Learned estimates of DFT results for materials that may not exist (not calculations):

We ran ML-r2SCAN meta-GGA on the (010) surface of Nb16CN7 (Pnnm) and found that its surface energy per unit area is 2.9 J m⁻².
When the intermetallic BaAg2Fe2 (001) surface (Pnma) is calculated with ML-r2SCAN meta-GGA, the surface energy per unit area is 0.6 J m⁻².
When yttrium copper oxide (YCuO3) (Pbcm) is calculated with ML-HSE06 hybrid DFT, the estimated bandgap is 2.5 eV.
We ran ML-r²SCAN+rVV10 on gold(111)/monolayer bismuth oxyiodide and found that its ideal work of separation (unrelaxed) is 0.4 J m⁻².
We ran ML-r2SCAN meta-GGA on HfTiCSe (P-3m1) and found that its unscreened plasma frequency is 2.6 eV.
We ran ML-r2SCAN meta-GGA on scandium gallium silicide (Sc2GaSi2) (P4/mbm) and found that its ΔHf is -0.7 eV atom⁻¹.
We ran ML-r²SCAN+rVV10 with HSE06 band edges on the bromine self-interstitial in AcCr2Se2Br5 (P63/m) (remark: further charges may be stable) and found that its acceptor level (0/-) above Ev is 1.2 eV.
When K4Te3H12C27N2O12 (C2/m) is calculated with ML-r²SCAN+rVV10, the effective mass of electrons is 3 m_0.